Machine-learning estimates, not calculations

Compound  Functional  Remark  Work of separation W_sep [J/m²]
TiSi₂(010) (Cmcm) grown on Cu₃NbS₄(100) (P-43m)  estimated r²SCAN+rVV10  this method failed a lab check: work of separation  1.54
P63/mmc Pm(0001) on Fm-3m TiC(100)  estimated r²SCAN+rVV10  -  2.64
Cmcm VB(010) on I4/m Nb5Te4(110)  estimated r²SCAN+rVV10  -  2.48
Cmce BaSiN2(010) on P-43m Cu3NbS4(110)  estimated r²SCAN+rVV10  -  0.94
Al₄C₃(0001) (R-3m) grown on BeS(111)B (F-43m)  estimated r²SCAN+rVV10  -  1.7
Ag(100) (Fm-3m) grown on Ag₂F(10-10) (P-3m1)  estimated r²SCAN+rVV10  -  1.74
LaZn(110) (Pm-3m) grown on GaSe(0001) (P-6m2)  estimated r²SCAN+rVV10  this method failed a lab check: work of separation  0.68
TmMg(110) (Pm-3m) grown on Ho(10-11) (P6₃/mmc)  estimated r²SCAN+rVV10  -  2.1
Pt₂B(0001) (P6₃/mmc) grown on PtTe₂(0001) (P-3m1)  estimated r²SCAN+rVV10  -  1.8
Al3Sc(111) on TaB(111) (CrB structure)  estimated r²SCAN+rVV10  this method has passed no lab check, and failed one on pairs that react  3.29
Au(100) (Fm-3m) grown on ThIr₅(0001) (P6/mmm)  estimated r²SCAN+rVV10  -  3.39
Y(0001) on Sc-ended ScB2(0001) (aluminium diboride structure)  estimated r²SCAN+rVV10  this method has passed no lab check, and failed one on pairs that react  2.37
AlSb(100) (F-43m) grown on ZnGa₂Te₄(100) (I-4)  estimated r²SCAN+rVV10  -  0.99
Pnma Bi2S3(100) on F-43m ScNiBi(110)  estimated r²SCAN+rVV10  -  1.23
RuAl(110) on a SnO₂(110) (rutile structure) substrate  estimated r²SCAN+rVV10  this method failed a lab check: a work of adhesion's change between two substrates  2.32
TaO₂(101) (P4₂/mnm) grown on Ca(111) (Fm-3m)  estimated r²SCAN+rVV10  -  1.7
HoRh(100) (Pm-3m) grown on MgGeN₂(010) (Pna2₁)  estimated r²SCAN+rVV10  this method failed a lab check: work of separation  2.7
NdCd(100) (Pm-3m) grown on Cu₃Sn(001) (Pmmn)  estimated r²SCAN+rVV10  -  2.39
HfTe₂(0001) (P-3m1) grown on RbErO₂(0001) (R-3m)  estimated r²SCAN+rVV10  this method failed a lab check: work of separation  0.33
Fm-3m ThN(100) on Pm-3m TbHg(111)  estimated r²SCAN+rVV10  -  2.01
V₂GaC(0001) (P6₃/mmc) grown on Pt(111) (Fm-3m)  estimated r²SCAN+rVV10  -  7.25
Au(001) on ThO2(110) (fluorite structure)  estimated r²SCAN+rVV10  this method failed a lab check: a work of adhesion's change between two substrates  1
SmRh(111) (Pm-3m) grown on Sc₂Te₃(001) (Fddd)  estimated r²SCAN+rVV10  this method failed a lab check: work of separation  1.76
Pm(0001) (P6₃/mmc) grown on InTe(111) (Fm-3m)  estimated r²SCAN+rVV10  -  2.2
GdScO₃(001) (Pnma) grown on YFeO₃(001) (Pnma)  estimated r²SCAN+rVV10  -  3.51
SrTl(110) (Pm-3m) grown on V₃S(110) (I-42m)  estimated r²SCAN+rVV10  -  1.61
YPd₃(111) (Pm-3m) grown on Cu(111) (Fm-3m)  estimated r²SCAN+rVV10  -  3.1
IrSi(101) (Pnma) grown on LaP(100) (Fm-3m)  estimated r²SCAN+rVV10  this method failed a lab check: work of separation  1.83
Cr₂AlC(0001) (P6₃/mmc) grown on PrB₆(111) (Pm-3m)  estimated r²SCAN+rVV10  -  4.04
AgInSe₂(101) (I-42d) grown on GeSb₂Te₄(0001) (R-3m)  estimated r²SCAN+rVV10  -  0.27
CuAl(10-1) (C2/m) grown on YB₂(10-10) (P6/mmm)  estimated r²SCAN+rVV10  -  3.85
Ni(111) on a LiCl(001) (rock salt structure) substrate  estimated r²SCAN+rVV10  this method failed a lab check: a work of adhesion's change between two substrates  0.5